Estimates, from a fitted model

For each compound: ML-estimated enthalpy of formation from the elements [eV/atom]; ML-estimated bulk modulus [GPa]; ML-estimated hardness [GPa]
Mg$_{0.73}$Sn$_{0.27}$O, -2.56 102 7.0
Yb$_2$NbClO$_5$, -3.31 112 6.9
ZrGe, -0.92 130 8.0
Ga3W, -0.06 126 4.33
Nb$_2$Ni, -0.15 203 8.5
Sb$_3$Sn$_2$, -0.07 42.9 1.12
Ag$_{0.5}$Li$_{15.92}$As$_4$, -0.64 30.7 2.71
La2Co4O7, -2.22 127 7.1